Estimates, from a fitted model

# ML-estimated Debye temperature θ_D [K]; ML-estimated highest phonon frequency [cm⁻¹]; ML-estimated formation enthalpy [eV/atom]; ML-estimated incompressibility [GPa]
Mn3Bi2Ir2O13 | 390 747 -1.38 171
BaSn4.75Al0.25 | 180 166 -0.38 40.2
ZrNb4N4H10 | 500 1810 -0.57 118
HgInCuSe3 | 180 222 -0.41 55
CeAgGa | 210 187 -0.48 66
LaCu0.032Ag0.368Te2 | 200 167 -1.39 49.9
zirconium tetrabromide | 130 287 -1.58 10.6
PrRh2P2 | 360 403 -1.16 149
Gd2Hf2S7 | 290 382 -2.05 83
Ti0.83In0.17 | 360 274 -0.14 108
Ta0.1235Cr0.1235Hf0.75Nb0.003C0.97 (Fm-3m) | 530 705 -0.92 251
Gd0.98Pr0.02 | 180 118 -0.07 37.4
CsScSe2 | 230 265 -1.84 41.7
dysprosium monoselenide | 220 180 -2.08 84
TiSiFePt | 340 322 -0.72 214
SrNiP3 | 390 429 -0.75 86
AuPbPd2 (Pmmm) | 170 158 -0.26 121
ZrZnB | 490 600 -0.72 145
In2Fe3Ge3O12 | 480 809 -1.84 160
Na2PdH4(SeO5)2 | 310 2019 -1.13 31.1
AgRuAs | 270 265 -0.11 136
SrSe2O | 220 533 -1.44 36.1
Nd1.67CoMg3.33 | 260 275 -0.15 47.9
BaMgPb | 180 200 -0.54 29.9